Machine-learning estimates, not calculations

Si2N2O (Cmc21), migration of interstitial Cr, orthorhombic, charge +3
functional: ML-estimated HSE06
long-range migration barrier: 0.69 eV

α-Al2O3, Ga on Al's site next to P on Al's site
functional: surrogate HSE06
binding energy (Fermi level at the conduction band's bottom): -0.64 eV

bixbyite In2O3 (Ia-3), Cl on the O sublattice and substitutional Mo on the In site on neighbouring sites
functional: ML-predicted HSE06
remark: shallow levels aren't counted
ε(+4/+3) − E_V: 1.24 eV

monoclinic ZrO2, one La atom in place of a host Zr atom paired with substitutional Ag on the Zr site at nearest-neighbour distance
functional: surrogate HSE06
binding energy for Ag_Zr(+1) + La_Zr(0) → Ag_Zr–La_Zr(+1): 0.95 eV

monoclinic HfO2, Br on O's site next to Ti on Hf's site
functional: ML-HSE06
remark: shallow levels aren't counted
thermodynamic -1/-2 level above the valence band: 5.56 eV

2H-WSe2, Re on W's site next to Ti on W's site
functional: surrogate HSE06
remark: shallow levels aren't counted
ε(0/-1) measured down from the conduction band edge: 1.17 eV

wurtzite GaN (P63mc), P on Ga's site next to a vacancy of Ga
functional: surrogate HSE06
binding energy of the complex formed via P_Ga(+2) + v_Ga(-1) → P_Ga–v_Ga(+1): 1.82 eV

α-BeO, C_i-H_i pair
functional: surrogate HSE06
remark: shallow levels aren't counted
distance of the +3/+1 level below the conduction band: 7.25 eV

anatase TiO2 (I41/amd), complex of P at a site normally held by Ti and the F_O substitutional defect at nearest-neighbour separation
functional: ML-predicted HSE06
binding energy of the neutral pair: 0.32 eV

tetragonal GeO2, nearest-neighbour configuration of Hf occupying one Ge site and C substituting for O
functional: ML-estimated HSE06
remark: shallow levels aren't counted
position of the +6/+4 level above the VBM: 0.8 eV

4H-SiC, complex of substitutional S on the C site and the Zn_C substitutional defect at nearest-neighbour separation
functional: surrogate HSE06
binding energy (positive if they attract) (between neutral defects): 4.28 eV

alpha-quartz SiO2, Cu_i defect immediately neighbouring the Fe interstitial
functional: surrogate HSE06
reaction energy gain for Cu_i(+1) + Fe_i(+2) → Cu_i–Fe_i(+3): -1.52 eV

ZrSiO4 (I41/amd), Sr-on-Si substitution next to an extra Zr atom between lattice sites
functional: ML-estimated HSE06
charge-conserving binding energy for Sr_Si(-2) + Zr_i(0) → Sr_Si–Zr_i(-2): 0.95 eV

HfSiO4 (I41/amd), Be on Si's site next to a vacancy of O
functional: ML-estimated HSE06
complex binding energy for total charge +2: 2.12 eV

wurtzite ZnO, La_Zn substitutional defect next to a single Cl interstitial
functional: ML-estimated HSE06
energy gain upon La_Zn(+1) + Cl_i(+1) → La_Zn–Cl_i(+2): -0.37 eV

zinc-blende GaAs (F-43m), Y at a site normally held by Ga as a nearest neighbour of substitutional C on the As site
functional: surrogate HSE06
binding energy for C_As(-1) + Y_Ga(0) → C_As–Y_Ga(-1): 0.31 eV